Estimates from a network trained on simulations (not first-principles results)

Compound & Space group & System & Functional & Result \\
\hline
CaBa$_3$O & I4/mmm & - & ML-r²SCAN+rVV10 & estimated band gap 0.00 eV \\
AlPtNb$_4$Ta$_2$ & Pmmm & (001) surface plane & ML-r2SCAN meta-GGA & work function Φ 4.29 eV \\